Approximate values from a learned model for materials that may not exist

ML-r²SCAN with HSE06 band edges predicts that the β-Ga2O3(-201)/MoPt2Si3 interface (remark: this method failed a lab check) has an electron barrier of -0.05 eV.
ML-r²SCAN with HSE06 band edges gives the gallium nitride (000-1)/YZn interface (remark: this method failed a lab check) an electron barrier of 0.60 eV.
ML-r²SCAN+rVV10 gives glassy 58.7SiO2·32.6ZrO2·8.7Al2O3 (remark: a learned potential made the glass) a density of 3.24 g/cm³.
an ML model of the study of a defect (r²SCAN+rVV10, against HSE06's band edges) predicts that a hydrogen interstitial in BC2N in Pmm2 (remark: further charges may be stable) has a defect's formation energy in mid-gap, under the growth that favours it of 5.13 eV.